At the ML-DFT-r2SCAN level, orthorhombic La2BiO2 in Cmme shows a ρ(300 K) of 36.2 μΩ·cm.
At the ML-r2SCAN with hybrid band edges level, a Zr0.4Hf0.6O2/GaP gate stack (remark: a learned potential made the glass; this method failed a lab check) shows a CBO (insulator − the semiconductor) of 1.26 eV.
According to ML-DFT-HSE06, monoclinic Ba2Sr2YLuTa2O12 in C2/m has a predicted energy band gap of 4.93 eV.
According to ML-r2SCAN+rVV10, La(111) bonded to LaB6(111) (calcium hexaboride type) (remark: this method failed a lab check) has an ideal work of separation of 2.08 J/m^2.
According to ML-DFT-r2SCAN, a rhombohedral W2AgSi3(0001) slab in R-3m has a surface energy of 1.18 J/m^2.
According to ML-r2SCAN+rVV10, CuZn(110) bonded to Ti-terminated Ti2SnC(0001) (211 MAX type) (remark: this method failed a lab check) has an ideal work of separation of 4.01 J/m^2.
According to ML-DFT-r2SCAN, Al and B on each other's sites in Ag3B2AlSe6 in I-4 (charge: 0) has a formation energy of a close antisite pair of 0.27 eV.
According to ML-DFT-r2SCAN, amorphous As5S75Te20 (remark: a learned potential made the glass) has a dielectric constant κ (static) of 10.0.
According to ML-r2SCAN+rVV10 with HSE06 band edges, a ScPt(111)/CaPdF6(01-12) stack (remark: this method failed a lab check) has an n-type Schottky barrier height of 0.94 eV.
At the ML-DFT-r2SCAN level, Sr7NpF25 in R-3c (at 300 K) shows an isotopically pure lattice thermal conductivity of 1.13 W/m-K.
According to ML-r2SCAN+rVV10 with HSE06 band edges, Ru(0001) on Zr-ended CaZrO3(010) (orthorhombic perovskite structure) has an n-type Schottky barrier height of 2.37 eV.
According to ML-r2SCAN+rVV10, the (100) surface of Co5Se8 in F-43m has a workfunction of 5.36 eV.
At the ML-r2SCAN+rVV10 level, ThN(100) on an Au(100) substrate (remark: this method failed a lab check) shows an ideal work of separation of 2.81 J/m^2.
According to ML-DFT-r2SCAN, the (100) surface of Fe6Ga2Al in C2/m has an E_ads(S) from r2SCAN of -1.99 eV.
At the ML-r2SCAN+rVV10 level, a cubic Na3Li3Bi2F12(110) slab in Ia-3d shows a surface energy of 0.47 J/m^2.
At the ML-DFT-r2SCAN level, a WB/AlN(000-1) Schottky junction shows an interfacial energy of 2.80 J/m^2.